ZnHfGe2O7 [C2] / ML-DFT-r2SCAN (remark: without LO-TO splitting) / top zone-centre optical mode 901 cm⁻¹